Estimates for ideal, clean interfaces

1. Rh(111) in contact with rutile-type ZnF2(110): ML-r²SCAN+rVV10 (remark: this method failed a lab check: a work of adhesion's change between two substrates) ideal work of separation (W_sep) 0.77 J m-2
2. PdTe2(0001) on Sr4As2O(001): ML-r²SCAN+rVV10 (remark: this method failed a lab check: work of separation) separation work 0.79 J m-2